Surrogate-model predictions

According to ML-estimated r2SCAN, diffusing As interstitials in charge state -1 in TiO2 (anatase) has an activation energy for migration of 1.25 eV.
According to surrogate r2SCAN, the -1 state of vacancy-mediated Cd_Si (V_Si partner) in Si (space group Fd-3m) (diamond-cubic) has a long-range migration barrier of 1.65 eV.
At the ML-r2SCAN level, vacancy-mediated As diffusion in Al2O3 (space group R-3c) (corundum, on Al's site, paired with a vacancy of Al, charge -3) shows a migration barrier of 2.49 eV.
At the ML-r2SCAN level, interstitial As with charge +3 in SiO2 (space group P3221) (α-quartz) shows a hopping barrier for long-range diffusion of 0.6 eV.
According to estimated r2SCAN, mobile interstitial Zr with charge +4 in Si2N2O (orthorhombic) has a rate-limiting migration barrier of 1.49 eV.
At the ML-estimated r2SCAN level, B in interstitial configuration with charge +1 in quartz-type GeO2 shows a long-range migration barrier of 1.28 eV.
According to ML-predicted r2SCAN, N_int in charge state -3 in tetragonal SrTiO3 has a migration enthalpy of 1.55 eV.
According to surrogate r2SCAN, the H_Au–V_Au complex in Au (fcc) has a hopping barrier for long-range diffusion of 0.33 eV.
At the ML-predicted HSE06 level, Pd on interstitial sites [+4] in Y2O3 (bixbyite) shows a migration barrier of 1.87 eV.
At the ML-r2SCAN level, the C interstitial carrying total charge 0 in SnO2 (space group P42/mnm) (rutile) shows an energy barrier for diffusion (excluding formation) of 1.65 eV.
According to surrogate HSE06, the +1 state of the F_O-V_O pair in Sc2O3 (space group Ia-3) (bixbyite) has a migration barrier of 2.42 eV.
At the estimated HSE06 level, interstitial Mo with charge 0 in zinc-blende CdTe shows an activation energy for migration of 0.8 eV.
According to ML-estimated HSE06, interstitial Mn diffusion in YOF (space group R-3m) (rhombohedral, charge +2) has a migration barrier of 2.06 eV.
According to surrogate r2SCAN, Ag(i)(+2) in HfSiO4 (zircon-type) has a diffusion barrier of 0.29 eV.
According to ML-HSE06, vacancy-mediated Si_O (V_O partner) carrying total charge 0 in Ga2O3 (β-phase) has an activation energy for migration of 2.9 eV.
At the ML-HSE06 level, diffusing Zr interstitials in the +2 charge state in zinc-blende GaSb shows a rate-limiting migration barrier of 1.62 eV.
At the estimated r2SCAN level, mobile interstitial Ge with charge +4 in Cu2O (cuprite) shows a long-range migration barrier of 0.89 eV.
According to ML-HSE06, Ru migration by the interstitial mechanism in WSe2 (space group P63/mmc) (bulk 2H, charge +1) has a hopping barrier for long-range diffusion of 1.32 eV.
According to surrogate r2SCAN, the -2 state of C atom at an interstitial site in Y3Al5O12 (garnet) has a long-range migration barrier of 1.33 eV.
At the estimated r2SCAN level, the B_Hf–V_Hf complex [-5] in HfO2 (polar orthorhombic) shows a rate-limiting migration barrier of 2.12 eV.
According to ML-estimated HSE06, Au_i [+1] in rhombohedral LaAlO3 has an activation energy for migration of 1.11 eV.
According to ML-r2SCAN, interstitial Ag with charge +2 in hexagonal La2O3 has an activation energy for migration of 1.11 eV.
According to ML-estimated HSE06, Lu_i with charge +3 in cubic BN has a migration barrier of 2.6 eV.
At the estimated HSE level, vanadium interstitial migration in cubic Ge (space group Fd-3m) (diamond-cubic, neutral) shows a migration barrier of 0.92 eV.
According to surrogate DFT-HSE06, vanadium migration by the interstitial mechanism in SnO (space group P4/nmm) (tetragonal, charge +1) has a migration barrier of 0.82 eV.